ML estimates for real and hypothetical materials.

Calculations on aragonite-type NdBO3(101) covered by tetragonal SrHBr(001) with ML-r2SCAN+rVV10 (remark: this method failed a lab check) yield an interface separation energy of 0.42 J/m^2. Calculations on R-3m MgB9N(0001) on R-3m B6O(10-11), fit 2 with ML-r2SCAN+rVV10 (remark: this method failed a lab check) yield an interface separation energy of 3.90 J/m^2. Calculations on P-3m1 MgCl2(0001) on R3c LiNbO3(11-20) with ML-r2SCAN+rVV10 (remark: this method failed a lab check) yield an interface separation energy of 0.22 J/m^2. With ML-r2SCAN+rVV10, we obtain for rhombohedral LaAlO3(0001) covered by cubic SiC2N4(111) (remark: this method failed a lab check) an interface separation energy of 1.54 J/m^2. Calculations on cubic NaCl(100) covered by β′-NbRu(101) with ML-r2SCAN+rVV10 (remark: this method failed a lab check) yield an interface separation energy of 0.61 J/m^2. Calculations on rhombohedral RbLuS2(10-14) covered by trigonal La2O3(0001), lattice match 3 with ML-r2SCAN+rVV10 (remark: this method failed a lab check) yield an interface separation energy of 0.86 J/m^2. Calculations on chalcopyrite AgInTe2(110) covered by tetragonal SrS2(112) with ML-r2SCAN+rVV10 (remark: this method failed a lab check) yield an interface separation energy of 0.69 J/m^2. With ML-r2SCAN+rVV10, we obtain for Im-3m Na(110) on I4/mcm Zr2Si(211), fit 3 (remark: this method failed a lab check) an interface separation energy of 1.16 J/m^2. Calculations on F-43m AlP(110) on I4/m XeIF7(001) with ML-r2SCAN+rVV10 (remark: this method failed a lab check) yield an interface separation energy of 1.85 J/m^2. With ML-r2SCAN+rVV10, we obtain for cubic InP(110) covered by body-centered tetragonal In(101) (remark: this method failed a lab check) an interface separation energy of 0.83 J/m^2. With ML-r2SCAN+rVV10, we obtain for P6/mmm YB2(10-11) on P42/mnm MgF2(110) (remark: this method failed a lab check) an interface separation energy of 0.78 J/m^2. Calculations on rhombohedral Sb2TeSe2(0001) covered by fcc Ni(100) with ML-r2SCAN+rVV10 (remark: this method failed a lab check) yield an interface separation energy of 1.93 J/m^2.